At the ML-HSE06 + SOC level, the In0.375Ga0.625As0.875Sb0.125/MgSe heterojunction on a (001) In0.55Ga0.45As substrate (remark: this method failed a lab check) shows a CBM of MgSe relative to In0.375Ga0.625As0.875Sb0.125 of 1.0 eV.

At the ML-HSE06 + SOC level, the Al0.8125Ga0.1875As0.4375Sb0.5625/In0.5625Ga0.4375Sb heterojunction on a (001) GaSb substrate (remark: this method failed a lab check) shows a CBM of In0.5625Ga0.4375Sb relative to Al0.8125Ga0.1875As0.4375Sb0.5625 of -0.3 eV.

According to ML-HSE06 + SOC, the Al0.5625Ga0.4375As0.625P0.375/Ge heterojunction on a (110) Si substrate (remark: this method failed a lab check) has a CBM of Ge relative to Al0.5625Ga0.4375As0.625P0.375 of 0.0 eV.

At the ML-HSE06 + SOC level, the In0.4375Al0.125Ga0.4375P/In0.1875Ga0.8125As0.1875P0.8125 heterojunction on a (001) GaAs substrate (remark: this method failed a lab check) shows a CBM of In0.1875Ga0.8125As0.1875P0.8125 relative to In0.4375Al0.125Ga0.4375P of 0.0 eV.

At the ML-HSE06 + SOC level, the AlAs0.875P0.125/GaAs0.875Sb0.125 heterojunction on a (110) Zn0.4375Cd0.5625Se substrate (remark: this method failed a lab check) shows a CBM of GaAs0.875Sb0.125 relative to AlAs0.875P0.125 of -0.5 eV.

At the ML-HSE06 + SOC level, Si0.90625Sn0.09375/AlSb on Ge(110) (remark: this method failed a lab check) shows a CBM of AlSb relative to Si0.90625Sn0.09375 of 0.0 eV.

According to ML-HSE06 + SOC, the AlAs0.75P0.25/GaAs0.8125Sb0.1875 heterojunction on a (001) InP substrate (remark: this method failed a lab check) has a CBM of GaAs0.8125Sb0.1875 relative to AlAs0.75P0.25 of -0.2 eV.

According to ML-HSE06 + SOC, GaSb/InAs0.5P0.5 on InP(001) (remark: this method failed a lab check) has a CBM of InAs0.5P0.5 relative to GaSb of -0.8 eV.